Task: estimate the ML-DFT-r2SCAN result for Ba3Nb2O8 [R-3m].
Answer: compression modulus 74 GPa

Q: What does ML-DFT-r2SCAN give for WV14Ta [Cmmm]?
A: The compression modulus is 170 GPa.

Task: estimate the ML-DFT-r2SCAN result for Ni9Zn2V5Mn6 [Pnma].
Answer: compression modulus 147 GPa

Task: estimate the ML-r²SCAN+U result for ZrZnGd2O6 [P21/c].
Answer: compression modulus 165 GPa